Machine-learning estimates, not calculations

With ML-estimated r2SCAN+rVV10, we obtain for the Im-3m Nb(111)/Pm-3n V3Sn(111) interface a work of separation of 4.59 J/m².
Calculations on the P4/mmm TiAlN2(001) [rock salt (100)]/C2/m Ga2O3(100) interface with ML-estimated r2SCAN+rVV10 (remark: this method failed a lab check: work of separation) yield a work of separation of 3.36 J/m².
Calculations on the Fm-3m NaI(110)/Fm-3m PbTe(110) interface with ML-estimated r2SCAN+rVV10 yield a work of separation of 0.6 J/m².
With ML-estimated r2SCAN+rVV10, we obtain for the P63/mmc Tc(0001)/I4/mcm KInTe2(110) interface (remark: this method failed a lab check: work of separation) a work of separation of 1.86 J/m².
With ML-estimated r2SCAN+rVV10, we obtain for the Fm-3m ThN(100)/Im-3m W(110) interface a work of separation of 2.76 J/m².
With ML-estimated r2SCAN+rVV10, we obtain for the Fm-3m K2S(110)/P-31m PbSb2O6(10-11) interface a work of separation of 1.2 J/m².
With ML-estimated r2SCAN+rVV10, we obtain for the P4/mbm YB4(001)/I41/amd MoB(001) interface a work of separation of 3.23 J/m².
Calculations on the F-43m CuBr(110)/F-43m InP(110) interface with ML-estimated r2SCAN+rVV10 yield a work of separation of 0.99 J/m².
Calculations on the Pn-3m Ag2O(110)/Pnma YFeO3(100) interface with ML-estimated r2SCAN+rVV10 yield a work of separation of 1.53 J/m².
Calculations on Cu(111) on VSi-ended V3Si(001) (A15 structure) with ML-estimated r2SCAN+rVV10 (remark: this method has passed no lab check, and failed one on pairs that react) yield a work of separation of 3.62 J/m².
With ML-estimated r2SCAN+rVV10, we obtain for the P63mc ZnS(0001)B/P-3m1 MgBr2(0001) interface a work of separation of 0.19 J/m².
With ML-estimated r2SCAN+rVV10, we obtain for the P63/mmc Ru(10-10)/Fd-3m LaPt2(100) interface a work of separation of 3.76 J/m².